All values below are estimates from a machine-learned model of what the named method would give, not calculations or measurements. Some random noise has been added.

For the vacancy-dopant cluster GaZn2V in germanium, the total binding energy (energy released on assembling the neutral cluster from isolated neutral defects) at the ML-estimated HSE06 level of theory is 2.3 eV.
We consider the nearest-neighbour configuration of the Y_Ge substitutional defect and the Au_Ge substitutional defect in SiGe, for which the ML-estimated HSE06 pair stabilization energy (energy saved by combining two neutral defects into a neutral complex) is about 1.10 eV.
What does ML-estimated HSE06 give for the pair binding strength (energy by which the neutral pair lies below its separate neutral constituents) of the C_i defect directly beside Na occupying one Ge site in SiGe? 3.5 eV.
System: interstitial S held at a cluster of three Zn substituted next to a vacancy in Ge (remark: all defects neutral); functional: ML-estimated HSE06; binding energy of the added interstitial: 4.99 eV.
What does ML-estimated HSE06 give for the neutral binding energy (referenced to the two isolated neutral defects, positive if pairing is favoured) of Zr substituting for Ge next to Ni on the Si sublattice in SiGe (F-43m)? about 1.6 eV.
The neutral complex binding energy that ML-estimated HSE06 assigns to a single Ni atom replacing Si in the first coordination shell of one Sb atom in place of a host Ge atom in SiGe, ordered as zinc blende (the real alloy is random) is 1.7 eV.
We report the ML-estimated HSE06 pair binding energy (energy of the isolated neutral defects minus that of the neutral pair) for the nearest-neighbour pair of an interstitial Pt atom and substitutional La on the Ge site in germanium as about 2.1 eV.
For reference, the ML-estimated HSE06 binding energy (separated minus paired, all defects neutral) for one F atom in place of a host Si atom next to one Pt atom in place of a host Si atom in SiGe, ordered as zinc blende (the real alloy is random) is 1.1 eV.
For the pair stabilization energy (energy saved by combining two neutral defects into a neutral complex) of one F atom in place of a host Si atom paired with Cd on a host lattice site at nearest-neighbour distance in Si, ML-estimated HSE06 yields 2.19 eV.
Within ML-estimated HSE06, the complex binding energy (sum of the two neutral formation energies minus that of the neutral pair) for the first-neighbour pair formed by Pd on a host lattice site and an extra Ni atom between lattice sites in silicon comes to 1.9 eV.
The ML-estimated HSE06 result for the capture energy (drop in energy on adding one neutral interstitial to the neutral cluster) of the complex formed when one Ti atom in an interstitial position joins a dopant-vacancy complex of composition NV in germanium is 4.11 eV.
The capture energy (drop in energy on adding one neutral interstitial to the neutral cluster) for the complex formed when Zn at an interstitial site joins a vacancy whose nearest neighbours include one Al in Ge (Fd-3m), according to ML-estimated HSE06, is 3.5 eV.
When SiGe, ordered as zinc blende (the real alloy is random) in which a vacant Ge site has captured the Ta_i defect is treated with ML-estimated HSE06, the complex binding energy (sum of the two neutral formation energies minus that of the neutral pair) is 2.5 eV.
According to ML-estimated HSE06, the binding energy (energy released when two neutral defects form a neutral pair) for the nearest-neighbour pair of substitutional Fe on the Si site and S at a site normally held by Ge in SiGe equals 2.3 eV.
Turning to Ge containing a single Na interstitial attached to the Mg3V cluster, the ML-estimated HSE06 trap binding energy (last interstitial only, all species neutral, positive if trapped) amounts to 1.50 eV.
According to ML-estimated HSE06, the binding energy (drop in energy from two distant neutral defects to one neutral pair) for SiGe, ordered as zinc blende (the real alloy is random) containing the Sc-on-Ge substitution and an interstitial Al atom as nearest neighbours equals 3.5 eV.
Applied to the first-neighbour pair formed by an interstitial Cr atom and a single Al atom replacing Ge in SiGe, ML-estimated HSE06 gives the defect-pair binding energy (all species neutral, positive for attraction) as 1.24 eV.
